Estimates, from a fitted model

compound | ML-estimated band gap [electron volts]
Tb$_{2}$W$_{4}$O$_{11}$: 0.91
Mg$_{3}$Sb$_{1.7}$Bi$_{0.3}$: 0.48
B$_{0.03}$H$_{3}$SN$_{0.97}$O$_{3}$: 6.92
CsBr0.2Cl0.8: 7.61
Ca$_{9}$In$_{4}$SbAs$_{9}$: 0.89
La$_{1.8}$Ce$_{0.2}$Ga$_{0.33}$SbS$_{5}$: 1.78
In$_{3}$AgTe$_{2}$SeS$_{2}$: 1.26
EuSnTeSe4: 0.97
Cs$_{2}$Hf$_{0.03}$Zr$_{0.97}$Cl$_{6}$: 4.80
CaVHO3: 1.81
Fe0.4Ni2.6P2O8: 3.69
K4PdP2O8: 2.51
CsEuSe$_{2}$: 1.59
Ni$_{0.84}$Mg$_{1.16}$GeO$_{4}$: 4.29
Cd$_{3}$Te$_{2}$Cl$_{2}$: 2.57
LiAlS$_{2}$ [Pna2$_{1}$, no. 33]: 4.97